Estimated by a model fitted to DFT

Within ML-predicted HSE06, Ca replacing a Si atom next to a C_i interstitial in β-Si3N4 is found to have a binding energy of the complex formed via Ca_Si(0) + C_i(+1) → Ca_Si–C_i(+1) of 2.41 eV.
Within ML-predicted HSE06, a Fe_Sn substitution paired with interstitial Li in tetragonal rutile SnO2 is found to have a binding energy with the Fermi level at the conduction band's bottom of 0.17 eV.
Within ML-estimated HSE06, the nearest-neighbour configuration of substitutional As on the C site and Be at a site normally held by Si in 4H-SiC in P63mc is found to have a binding energy with pair and constituents neutral of 4.31 eV.
An oxygen interstitial beside a Cu_i interstitial in c-In2O3 was studied in ML-HSE06, where its fixed-charge binding energy (q = +2) equals 0.45 eV.
Within ML-HSE06, a nearest-neighbor pair of substitutional tin on the silicon sublattice and a copper atom occupying a silicon site in α-quartz SiO2 is found to have a E_B (neutral) of 0.47 eV.
Within estimated HSE06, the V_W defect immediately neighbouring substitutional Hf on the W site in 2H-WSe2 is found to have a complex binding energy with E_F at the valence band's top of 1.15 eV.
Within ML-predicted HSE06, the nearest-neighbour configuration of As occupying one Hf site and the P-on-O substitution in polar orthorhombic HfO2 in Pca21 is found to have a binding energy for As_Hf(+1) + P_O(+7) → As_Hf–P_O(+8) of -0.4 eV.
F on the As sublattice adjacent to Sn substituting for Ga in zinc-blende GaAs in F-43m was studied in ML-estimated HSE06, where its binding energy (positive if they attract) (F_As(0) + Sn_Ga(+1) → F_As–Sn_Ga(+1)) equals 0.8 eV.
Substitutional Cl on the O site in the first coordination shell of Ta at a site normally held by Al in theta-Al2O3 in C2/m was studied in estimated HSE06, where its binding energy of the complex formed via Cl_O(+1) + Ta_Al(0) → Cl_O–Ta_Al(+1) equals 0.51 eV.
A nearest-neighbor pair of a vacancy on the Si site and I at an O site in Si2N2O in Cmc21 was studied in surrogate HSE06, where its binding energy when E_F lies at the valence band's top equals 5.17 eV.
Within ML-predicted HSE06, the first-neighbour pair formed by C at a site normally held by O and interstitial Co in monoclinic ZrO2 is found to have a complex binding energy, C_O(+3) + Co_i(+1) → C_O–Co_i(+4) of 0.16 eV.
The Al_C-Li_i complex in diamond was studied in surrogate HSE06, where its binding energy (positive if they attract) (Fermi level at mid-gap) equals 1.92 eV.
The nearest-neighbour configuration of an interstitial H atom and C at a site normally held by O in hafnon, HfSiO4 was studied in ML-HSE06, where its complex binding energy, C_O(+2) + H_i(+1) → C_O–H_i(+3) equals 0.66 eV.
Within ML-estimated HSE06, the As_Ge-Se_Ge complex in germanium is found to have an energy gain upon As_Ge(+1) + Se_Ge(+2) + e⁻ → As_Ge–Se_Ge(+2) of -0.09 eV.
An interstitial vanadium atom paired with Zn at a substitutional site in diamond cubic Si was studied in estimated HSE06, where its binding energy (positive if they attract) (Zn_Si(-1) + vanadium_i(+1) → Zn_Si–vanadium_i(0)) equals 1.96 eV.
A Ni_i interstitial beside Cl at an O site in wurtzite ZnO in P63mc was studied in surrogate HSE06, where its binding energy associated with Cl_O(+1) + Ni_i(0) → Cl_O–Ni_i(+1) equals -0.01 eV.
Within ML-HSE06, Si at a site normally held by W in the first coordination shell of La at a site normally held by W in tungstenite (WS2) in P63/mmc is found to have a binding energy for all-neutral constituents of 1.22 eV.
Be on Hf's site next to O on Hf's site in Hf0.5Zr0.5O2 in hafnia's polar orthorhombic form, with Hf and Zr in alternate (001) planes was studied in ML-predicted HSE06, where its charge-conserving binding energy for Be_Hf(-2) + O_Hf(0) → Be_Hf–O_Hf(-2) equals 0.79 eV.
Sc on Ga's site next to interstitial Cu in alpha-GaN was studied in ML-estimated HSE06, where its binding energy for all-neutral constituents equals 0.32 eV.
Within ML-predicted HSE06, Ag on Ga's site next to Si on Ga's site in β-Ga2O3 is found to have a binding energy (positive if they attract) (Fermi level at the conduction band's bottom) of 0.98 eV.
Within estimated HSE06, the Ga_Mg-Y_Mg pair in rock-salt MgO is found to have a binding energy of the neutral pair of 1.75 eV.
P substituting for O and the Zn monovacancy side by side in crystalline InGaZnO4, with Ga and Zn ordered in rows was studied in ML-estimated HSE06, where its binding energy (positive if they attract) (Fermi level at the conduction band's bottom) equals 0.07 eV.
Within ML-HSE06, the nearest-neighbour pair of In occupying one Cu site and Ga occupying one Cu site in Cu2O in Pn-3m is found to have an association energy for Ga_Cu(+1) + In_Cu(+1) → Ga_Cu–In_Cu(+2) of -0.27 eV.
Within surrogate HSE06, a nearest-neighbor pair of Se replacing a Te atom and Nb on the Zn site in sphalerite ZnTe is found to have a complex binding energy, Nb_Zn(-1) + Se_Te(0) → Nb_Zn–Se_Te(-1) of 0.29 eV.
Within ML-predicted HSE06, a complex of substitutional nitrogen on the phosphorus sublattice and strontium replacing an indium atom in zinc-blende InP in F-43m is found to have a binding energy with pair and constituents neutral of 0.64 eV.
Nitrogen in place of one sulfur atom beside substitutional gallium on the molybdenum sublattice in 2H-MoS2 in P63/mmc was studied in surrogate HSE06, where its binding energy in the neutral charge state equals 0.35 eV.
Within estimated HSE06, a complex of a C_O substitution and Si in place of one Ti atom in anatase TiO2 is found to have an energy gain upon C_O(-2) + Si_Ti(0) → C_O–Si_Ti(-2) of 0.26 eV.
Within surrogate HSE06, Ba replacing a B atom paired with Mg substituting for B in h-BN is found to have a neutral complex dissociation energy of 2.2 eV.
Within ML-estimated HSE06, a single N vacancy and the Al_N substitutional defect on neighbouring sites in wurtzite AlN in P63mc is found to have a binding energy evaluated at the conduction band's bottom of 1.03 eV.
Gallium replacing a zinc atom beside a Cl_Se substitution in zinc-blende ZnSe was studied in surrogate HSE06, where its binding energy of the complex formed via Cl_Se(+1) + Ga_Zn(+1) → Cl_Se–Ga_Zn(+2) equals -0.38 eV.
Within ML-HSE06, the Ru_Ge-Li_i pair in SiGe, ordered as zinc blende (the real alloy is random) is found to have a binding energy (attraction positive) for Ru_Ge(-1) + Li_i(+1) + e⁻ → Ru_Ge–Li_i(-1) of 0.72 eV.
A single Zr atom replacing La and the F_O substitutional defect side by side in hexagonal La2O3 was studied in estimated HSE06, where its fixed-charge binding energy (q = 0) equals 0.35 eV.